Estimated by a model fitted to DFT

Task: estimate the ML-estimated DFT-HSE06 result for vanadium incorporated on the silicon sublattice neighboring copper in an interstitial position in 3C-SiC (remark: shallow levels aren't counted).
Answer: transition level above valence band (+1/0) 1.34 eV